Calculated results with some random noise added

formula  symmetry  case  method  remark  result
bixbyite In2O3  -  zinc atom occupying an indium site beside silicon at an indium site  approximate HSE06  the host may rearrange around Si_In–Zn_In(+2); the host may rearrange around Zn_In(+1)  stabilization energy of the pair in Si_In(+1) + Zn_In(+1) → Si_In–Zn_In(+2) 0.72 eV
monoclinic Ga2O3  -  Mg_Ga substitution paired with magnesium substituting for gallium  approximate HSE06  -  fixed-charge binding energy for Mg_Ga(-1) + Mg_Ga(-1) → Mg_Ga–Mg_Ga(-2) -0.04 eV
orthorhombic Si2N2O  -  first-neighbour pair formed by P substituting for Si and P occupying one Si site  approximate HSE06  -  transition level for +2/0 relative to the VBM 3.51 eV
zinc-blende InP  F-43m  O on P's site next to a vacancy of P  approximate HSE06  the host may rearrange around O_P–v_P(+2)  fixed-charge binding energy for O_P(+1) + v_P(+1) → O_P–v_P(+2) 0.37 eV
4H-SiC  -  interstitial Zr atoms [0], unpaired electrons: 2  approximate r2SCAN  If the spin changes on the way, to 0 unpaired electrons, the barrier in r2SCAN could be as low as 1.45 eV; If the spin changes on the way, to 0 unpaired electrons, the barrier in HSE06 could be as low as 1.50 eV  migration barrier (within the (0 0 1) plane) 1.94 eV
monoclinic ZrO2  P21/c  single Mg atom replacing Zr and one C atom in place of a host O atom on neighbouring sites  approximate HSE06  -  E_B (neutral) 4.73 eV
α-Al2O3  -  La on Al's site next to Zn on Al's site  approximate HSE06  -  transition level above valence band (+1/0) 1.18 eV
2H-WSe2  P63/mmc  vacant tungsten site  approximate HSE06  -  0/-1 ionization level above the VBM 0.34 eV
alpha-GaN  -  nearest-neighbour configuration of Mg at a site normally held by Ga and Sn on the Ga sublattice  approximate HSE06  -  equilibrium binding energy at the valence band's top 0.46 eV
HfO2  -  In_Hf bound to a nearest-neighbour Hf vacancy carrying total charge -5, polar orthorhombic  approximate r2SCAN  The guest and the vacancy have formal charges of one sign, so they may repel, and be kept together only by the definition; The r2SCAN search in 96 sites also met a path whose top is at only about 2.2 eV  migration barrier (within the (0 1 0) plane) 2.99 eV
diamond-cubic Ge  -  extra H atom between lattice sites immediately neighbouring B substituting for Ge  approximate HSE06  at or just beyond a band edge in HSE06  0/-2 charge-state transition energy above the VBM 0 eV
GaSb  F-43m  interstitial Ta atoms in charge state +1, zinc-blende, unpaired electrons: 2  approximate r2SCAN  The search reached its limit of time before it had tried every likely hop, so a lower path is likelier than usual  diffusion barrier (in all three dimensions) 1.25 eV
molybdenite (MoS2)  P63/mmc  nearest-neighbor pair of Se substituting for S and substitutional F on the S sublattice  approximate HSE06  F_S–Se_S(0) has its parts in two layers  fixed-charge binding energy for F_S(0) + Se_S(0) → F_S–Se_S(0) -0.32 eV
hexagonal BN  -  B on the N sublattice and B substituting for N on neighbouring sites  approximate HSE06  -  complex binding energy for total charge -2 1.09 eV
YOF  R-3m  Pt migration by the interstitial mechanism, rhombohedral, charge +2  approximate r2SCAN  In r2SCAN the search met a form with two or more host atoms on other elements' sites, 2.5 eV under the path's top; The r2SCAN search in 96 sites also met a path whose top is at only about 2.0 eV  migration enthalpy (within the (0 0 1) plane) 2.81 eV
hexagonal La2O3  P-3m1  complex of a single O vacancy and N on the O sublattice at nearest-neighbour separation  approximate HSE06  N_O–v_O(+7) has rearranged away from the named sites; N_O–v_O(+7) may not be converged; the host may rearrange around N_O(+5); N_O(+5) may not be converged; a level of N_O–v_O may be missing  binding energy (positive if they attract) (N_O(+5) + v_O(+2) → N_O–v_O(+7)) -0.87 eV